Surrogate-model predictions

According to ML-predicted r²SCAN+rVV10, hexagonal WN(0001) covered by fcc Pt(110) has a work of separation (WoS) of 6 J m⁻².
At the ML-predicted r²SCAN+rVV10 level, zircon-type CaCrO4(100) covered by fcc Co(110) (remark: this method failed a lab check: work of separation) shows a work of separation (WoS) of 1.8 J m⁻².
According to ML-predicted r²SCAN+rVV10, Im-3m Na(110) on Pm-3n Mo3Ga(111) has a work of separation (WoS) of 1.5 J m⁻².
According to ML-predicted r²SCAN+rVV10, tetragonal Ca2ZnN2(001) covered by hexagonal Ru(10-11) (remark: this method failed a lab check: work of separation) has a work of separation (WoS) of 1.9 J m⁻².